Approximate values from a learned model for real and hypothetical materials.

Crystal  Space group  System  Functional  Remark  Result
tetragonal Po₂O₅  I4̄  -  ML-r²SCAN  -  bulk modulus K 73 GPa
tetragonal RbSrF₃  P4/mbm  -  ML-r²SCAN  -  bulk modulus K 42.8 GPa
monoclinic Y₄Pt₂O  P2₁/m  -  ML-r²SCAN  -  predicted electronic band gap 0.00 eV
crystalline Ta3MoC4 on amorphous Al2O3  -  -  ML-r²SCAN  a learned potential made the glass; this method failed a lab check  effective workfunction Φ_eff 3.97 eV
monoclinic La₂ZrO₅  C2/c  -  ML-r²SCAN  without LO-TO splitting  top zone-centre optical mode 694 cm⁻¹
film of amorphous Hf₀.₆Zr₀.₄O₂ on Si  -  -  ML-r2SCAN with hybrid band edges  a learned potential made the glass; this method failed a lab check  conduction band offset of Hf₀.₆Zr₀.₄O₂ with respect to Si 1.31 eV
amorphous 36.1La₂O₃·42.2TiO₂·21.8GeO₂  -  -  ML-r2SCAN+rVV10  a learned potential made the glass  ρ 5.39 g/cm³
orthorhombic ScAsSe₃  Pnma  -  ML-r2SCAN+rVV10  without LO-TO splitting  top zone-centre optical mode 297 cm⁻¹
amorphous 60SiO₂·40MgO  -  -  an ML model of a learned potential  -  ρ 2.49 g/cm³
Zr  P63/mmc  Zr migration by the vacancy mechanism, path: the easiest  ML-r2SCAN on a learned potential's paths  -  activation barrier for hopping 0.53 eV
cubic PtAl(100)/tetragonal Ca₄As₂O(001) junction  -  -  ML-r2SCAN+rVV10  this method failed a lab check  ideal work of separation 1.40 J m⁻²
orthorhombic LiBaSb(101) surface  Pnma  from the bulk band edges  ML-HSE  -  VBM depth below vacuum 2.81 eV
trigonal Ba₃Ga₃SbSi₂O₁₄  P321  -  ML-r2SCAN+U  without LO-TO splitting  top zone-centre optical mode 979 cm⁻¹
AcPO4  I41/a  P vacancy  ML-r2SCAN with HSE06 band edges  further charges may be stable  (0/+) defect level above the top of the valence band 2.40 eV
monoclinic As₃GeSe₂  C2/c  neutral V_Se, μ_Se at the Se-rich limit  ML-r²SCAN  -  defect formation energy 1.05 eV
tetragonal Y₂PaCo₂(112) surface  I4̄m2  -  ML-r²SCAN  -  electron work function 3.17 eV